Neural-network predictions

1. monoclinic KAgSe₂ (space group P2₁/c, No. 14): ML-r2SCAN+rVV10 mean lattice thermal conductivity with one isotope of each element at 300 K by the Boltzmann equation in r2SCAN 0.75 W/(m K)
2. hexagonal Sc₄GaC₂Ge (space group P-6m2, No. 187): ML-DFT (r2SCAN) predicted band gap 0.00 eV